1. cubic Fe2MnPd (space group F-43m): ML-r2SCAN bulk modulus 152 GPa
2. monoclinic Ba3Zn3Ga (space group C2/m): ML-r2SCAN bulk modulus 23.6 GPa
3. Hf3Zn2RhAl3 (space group P-62m): ML-r2SCAN bulk modulus 139 GPa
4. rhombohedral SrSn2As2 (space group R-3m): ML-r²SCAN+rVV10 bulk modulus 47.7 GPa
5. triclinic C6H10NNaO9Se (space group P-1): ML-r²SCAN+rVV10 bulk modulus 23.8 GPa
6. hexagonal IrZn (space group P63/mmc): ML-r2SCAN bulk modulus 225 GPa
7. cubic ordered PtGa0.75In1.25 (space group P-43m): ML-r2SCAN bulk modulus 114 GPa
8. tetragonal Ca3Ta6SnGeSi3 (space group P4mm): ML-r2SCAN bulk modulus 93 GPa